Surrogate-model predictions for real and hypothetical materials (not simulated directly)

Gd2Fe2Ge2C [P-6c2] by ML-r2SCAN → permittivity at 633 nm (ε2) 18
V<sub>4</sub>Ge<sub>5</sub>As<sub>2</sub> [P2/m, monoclinic] by ML-r2SCAN → permittivity at 633 nm (ε2) 24
Ti<sub>3</sub>PtCoAuAl<sub>3</sub> [P-6, hexagonal] by ML-r2SCAN → permittivity at 633 nm (ε2) 26
BaAcIn<sub>4</sub> [Cmcm, orthorhombic] by ML-r2SCAN → permittivity at 633 nm (ε2) 21
Y<sub>4</sub>NiS<sub>3</sub> [R-3m, rhombohedral] by ML-r2SCAN → permittivity at 633 nm (ε2) 8
Hf<sub>2</sub>NiSi<sub>2</sub> [C2/m, monoclinic] by ML-r2SCAN → permittivity at 633 nm (ε2) 20
SrPd<sub>6</sub>P<sub>2</sub> [Pa-3, cubic] by ML-r2SCAN → permittivity at 633 nm (ε2) 16
Ca2AuGe [P4/mmm] by ML-r2SCAN → permittivity at 633 nm (ε2) 9
Ca<sub>10</sub>Co<sub>3</sub>Si<sub>6</sub>Ag<sub>8</sub>Pd<sub>2</sub> [P-6, hexagonal] by ML-r2SCAN → permittivity at 633 nm (ε2) 16
ordered BaCoAs<sub>1.2</sub>P<sub>0.8</sub>Ru [Imm2, orthorhombic] by ML-r2SCAN → permittivity at 633 nm (ε2) 15
ScMnGeF [P4/nmm, tetragonal] by ML-r2SCAN → permittivity at 633 nm (ε2) 15
Ca<sub>3</sub>Ag<sub>2</sub>Zn<sub>9</sub> [Immm, orthorhombic] by ML-r2SCAN → permittivity at 633 nm (ε2) 15